lead tin sulfide PbSnS2 (P2_1/c), (100) face by ML-r2SCAN+rVV10 → filled surface states above valence top 0.157 eV
tungsten aluminum oxide W2Al2O7 (C2/m), (11-1) face by ML-DFT (r2SCAN) → filled surface states above valence top 0.368 eV
aluminum rhodium fluoride AlRhF6 (R-3), (10-11) face by ML-DFT (r2SCAN) → filled surface states above valence top 0.70 eV
iron sulfide Fe2S3 (R-3c), (01-12) face by ML-r2SCAN+U → filled surface states above valence top 0.130 eV
SnAlAsO4 (Pmc2_1), (010) face by ML-r2SCAN+U → filled surface states above valence top 0.209 eV
K2In2B2As4O16(OH)2 (P-1), (011) surface by ML-DFT (r2SCAN) → filled surface states above valence top 0.86 eV
nickel tantalum oxide Ni5Ta3O12 (Cc), (010) face by ML-r2SCAN+U → filled surface states above valence top 0.175 eV
magnesium bromide MgBr2 (Pbcn), (001) face by ML-DFT (r2SCAN) → filled surface states above valence top 0.230 eV
AlPt3O4F (Pnma), (100) face by ML-DFT (r2SCAN) → filled surface states above valence top 0.183 eV
SrSb2O6 (P-31m), (10-10) face by ML-DFT (r2SCAN) → filled surface states above valence top 0.76 eV
CsSn2P3O12 (R-3c), (10-14) face by ML-DFT (r2SCAN) → filled surface states above valence top 0.83 eV
TbB3O6 (C2), (210) face by ML-DFT (r2SCAN) → filled surface states above valence top 0.58 eV
AgLaSrTe2Se (Cmcm), (100) face by ML-r2SCAN+rVV10 → filled surface states above valence top 0.151 eV
calcium beryllium oxide Ca2BeO3 (Cmcm), (010) face by ML-DFT (r2SCAN) → filled surface states above valence top 0.281 eV
ordered Mg0.5Zn0.5Te (Pmc2_1), (010) face by ML-r2SCAN+rVV10 → filled surface states above valence top 0.189 eV
ZrLaSbO6 (P312), (11-20) face by ML-DFT (r2SCAN) → filled surface states above valence top 0.515 eV